| formula | symmetry | case | functional | remark | (0/-1) CTL above the VBM [eV] |
|---|---|---|---|---|---|
| Sr4SiN4 | P21/c, no. 14 | N_i | ML-HSE06 | further charges may be stable | 1.53 |
| RbZn2(BO3)Cl2 | R32, no. 155 | Li_Zn | ML-r2SCAN with HSE06 band edges | further charges may be stable | 1.77 |
| YF3 | Pnma, no. 62 | S_F | ML-HSE06 | further charges may be stable | 5.17 |
| Sr3Al3Ge2SbO14 | P321 | B on O's site | ML-HSE06 | further charges may be stable | 3.85 |